formula	symmetry	case	functional	remark	result
LaYMg2Au4	R-3m	-	ML-r2SCAN meta-GGA	-	modulus of elasticity in tension 66 GPa
BaGd2SnO5	P4/mbm	at 300 K	ML-r2SCAN meta-GGA	-	anharmonic linewidth/frequency (heat-capacity-weighted, %) 4.50
Ru2Te6Ti	C2/m	-	ML-r²SCAN+rVV10	-	minimum plasma energy ħω_p 1.23 eV
Ca2Ru4ZnSc3	P-4m2	-	ML-r2SCAN meta-GGA	-	reflectance at 650 nm 55.5 %
InK5Se4	P21/m	-	ML-HSE06 hybrid DFT	-	estimated minimum direct band gap 2.68 eV
CaGa3La6Pd	Pmm2	-	ML-r2SCAN meta-GGA	probably metallic, and in good metals electrons carry most of the heat	minimal lattice thermal conductivity (k_min) 0.385 W m-1 K-1
As3Ca4Fe24Sc2	P-31m	-	ML-r2SCAN meta-GGA	-	spin polarisation P(EF) -40 %
CaO2Zn	P3121	-	ML-r2SCAN meta-GGA	-	specific isochoric heat capacity cv at T = 298 K 0.598 J/(g K)
HfCuO3	R-3	-	ML-r²SCAN+rVV10	-	zero-point vibrational energy (ZPVE) 62.4 meV per atom
Ba4Fe3InN12	Im-3m	-	ML-r²SCAN+U	-	mean sound velocity vm 3.38 km s⁻¹
Ag3Cu2	P4/mmm	-	ML-r2SCAN meta-GGA	-	energy of the lowest non-ferromagnetic order relative to the ferromagnetic state -3 meV per magnetic atom
Cu4MgPd5	P4/mmm	-	ML-r2SCAN meta-GGA	-	ratio of absorption cross-section to particle volume for a small sphere suspended in water at wavelengths of 400 to 700 nm 20.1 μm²/μm³